Machine-learning estimates, not calculations

{"compound": "GaS(0001) (P6_3/mmc) covered by B6As(01-12) (R-3m)", "method": "ML-r2SCAN+rVV10", "interface separation energy [J/m2]": 0.95}
{"compound": "BaSe(100) (Fm-3m) covered by SrCO3(101) (Pnma)", "method": "ML-r2SCAN+rVV10", "interface separation energy [J/m2]": 0.4}
{"compound": "Cu2CdSiS4(110) (Pmn2_1) covered by Li3PO4(100) (Pnma)", "method": "ML-r2SCAN+rVV10", "interface separation energy [J/m2]": 0.37}
{"compound": "SrSn(010) (Cmcm) covered by NbN(100) (Fm-3m)", "method": "ML-r2SCAN+rVV10", "interface separation energy [J/m2]": 0.89}
{"compound": "YB12(110) (Fm-3m) covered by Ti2O(0001) (P-3m1)", "method": "ML-r2SCAN+rVV10", "interface separation energy [J/m2]": 6.07}
{"compound": "CaSnO3(010) (Pnma) covered by GaAs(100) (F-43m)", "method": "ML-r2SCAN+rVV10", "interface separation energy [J/m2]": 1.56}
{"compound": "CaSnO3(010) (Pnma) covered by Cr3C2(001) (Pnma)", "method": "ML-r2SCAN+rVV10", "remark": "this method failed a lab check: work of separation", "interface separation energy [J/m2]": 3}
{"compound": "Na2S(111) (Fm-3m) covered by Co2MnSi(111) (Fm-3m)", "method": "ML-r2SCAN+rVV10", "remark": "this method failed a lab check: work of separation", "interface separation energy [J/m2]": 0.85}
{"compound": "YSb(100) (Fm-3m) covered by Nb3Al2C(100) (P4_132)", "method": "ML-r2SCAN+rVV10", "interface separation energy [J/m2]": 2.02}
{"compound": "Al(111)–TiC(110) interface", "method": "ML-r2SCAN+rVV10", "remark": "this method has passed no lab check, and failed one on pairs that react", "work of interfacial separation per unit area [J/m2]": 3.76}
{"compound": "MgSb2O6(100) (P4_2/mnm) covered by Mo5Si3(100) (I4/mcm)", "method": "ML-r2SCAN+rVV10", "remark": "this method failed a lab check: work of separation", "interface separation energy [J/m2]": 3.35}
{"compound": "ZrB12(110) (Fm-3m) covered by Ir(111) (Fm-3m)", "method": "ML-r2SCAN+rVV10", "interface separation energy [J/m2]": 5.77}
{"compound": "Rh(100) (Fm-3m) covered by Co2MnGe(100) (Fm-3m)", "method": "ML-r2SCAN+rVV10", "interface separation energy [J/m2]": 5.1}
{"compound": "AuZn(100) (Pm-3m) covered by Ag(100) (Fm-3m)", "method": "ML-r2SCAN+rVV10", "interface separation energy [J/m2]": 2.23}
{"compound": "P63/mmc NiAs(10-10) on Fm-3m PbS(110)", "method": "ML-r2SCAN+rVV10", "remark": "this method failed a lab check: work of separation", "interface separation energy [J/m2]": 0.66}
{"compound": "Os(0001) (P6_3/mmc) covered by Mo2C(111) (Pbcn)", "method": "ML-r2SCAN+rVV10", "interface separation energy [J/m2]": 4.72}